## Ir(111) on Ta3N5(110) (pseudobrookite structure)
ML-r²SCAN+rVV10 with HSE06 band edges results
φBn: 0.78 eV

## CoAl(110) on NaTaO3(120) (orthorhombic perovskite structure)
ML-r²SCAN+rVV10 with HSE06 band edges results
φBn: 0.17 eV